Ag<sub>2</sub>YLi<sub>3</sub>SeS<sub>7</sub> (P1, No. 1) by ML-DFT (r2SCAN) -> electronic permittivity 7.17
La24Zr3Sc6C7N14 (I-4), (210) surface by ML-DFT-PBEsol -> work function 2.48 eV
CdGeO<sub>3</sub> (cadmium metagermanate) (R-3, No. 148), (10-11)-oriented surface, from the bulk band edges by ML-DFT (r2SCAN) -> ionization energy 7.92 eV
(010)-oriented CoScSi<sub>2</sub> surface (P2<sub>1</sub>/m, No. 11) by ML-DFT (r2SCAN) -> work function 4.29 eV
AlLiB<sub>2</sub>O<sub>5</sub> (C2/c, No. 15), temperature: 300 by ML-DFT (r2SCAN) -> mean lattice thermal conductivity with one isotope of each element at 300 K by the Boltzmann equation in r2SCAN 2.48 W/(m K)
BiSr<sub>3</sub>O<sub>3</sub>Cl<sub>3</sub> (Cm, No. 8) by ML-DFT (r2SCAN) -> hole mass 8.3 m_e
C2/c PrNbO4(110) on C2/c CaGa4O7(100) by ML-r2SCAN+rVV10 with HSE06 band edges (remark: 4f levels left out) -> valence offset (film less substrate) 0.04 eV
BiAgOCl<sub>2</sub> (Cmcm, No. 63) by ML-DFT (r2SCAN) -> electronic permittivity 5.14
(20-1)-oriented Bi<sub>4</sub>La<sub>4</sub>Sb<sub>2</sub>Te<sub>5</sub> surface (C2/m, No. 12) by ML-DFT (r2SCAN) -> work function 4.41 eV
RhNdSe (P6<sub>3</sub>/mmc, No. 194) by ML-DFT (r2SCAN) -> formation energy -1.32 eV per atom
bcc W (110)/tetragonal Ba<sub>2</sub>TiSi<sub>2</sub>O<sub>8</sub> (100) contact by ML-r2SCAN+rVV10 with HSE06 band edges (remark: this method failed a lab check) -> electron barrier 1.25 eV
AlCd<sub>3</sub>Ta<sub>2</sub> (Cmcm, No. 63) by ML-DFT (r2SCAN) -> estimated band gap 0.00 eV
tetragonal V<sub>8</sub>N (100)/cubic CdTe (110) contact by ML-r2SCAN+rVV10 with HSE06 band edges (remark: this method failed a lab check) -> electron barrier -0.15 eV
melt-quenched amorphous germanium-silicon-arsenic-sulfur (9 at.% Ge, 5 at.% Si, 28 at.% As and 58 at.% S) by ML-r2SCAN+D3 (remark: a learned potential made the glass) -> formation energy -0.20 eV/atom
KAt (Fm-3m), (110) surface, from the bulk band edges by ML-DFT (r2SCAN) -> ionization energy 5.52 eV
PdBa<sub>2</sub> (Pnma, No. 62) by ML-DFT (r2SCAN) -> plasma frequency 1.84 eV
hexagonal Pm (0001)/L-Mg<sub>2</sub>NF (001) interface by ML-r2SCAN+rVV10 (remark: this method failed a lab check) -> work of separation 1.23 J/m²
ThYC<sub>2</sub> (Amm2, No. 38) by ML-DFT (r2SCAN) -> plasma frequency 3.35 eV
Pd<sub>2</sub>Ti<sub>7</sub>P<sub>2</sub> (Imm2, No. 44) by ML-DFT (r2SCAN) -> shear modulus 66 GPa
(21-30)-oriented AlAu<sub>2</sub>Mg surface (P6<sub>3</sub>/mmc, No. 194) by ML-DFT (r2SCAN) -> surface energy 1.19 J/m²
Ti6In2Si (P-421m), (201) surface by an ML model of the study of adsorption in HSE06 (starting from r2SCAN+rVV10's structures) -> adsorption energy of CO by HSE06 -3.25 eV
amorphous La<sub>0.6</sub>Ta<sub>0.4</sub>O<sub>1.9</sub> in contact with SiGe by ML-r2SCAN with hybrid band edges (remark: a learned potential made the glass; this method failed a lab check) -> electron barrier 2.07 eV
amorphous As35S59Te6 by ML-r2SCAN with HSE06's shift (remark: a learned potential made the glass; this method failed a lab check) -> estimated Tauc gap 1.80 eV
CrTiSb (Pnma, No. 62) by ML-r2SCAN, quasi-harmonic to first order -> mean linear thermal expansion at 300 K by r2SCAN 12.3 10⁻⁶/K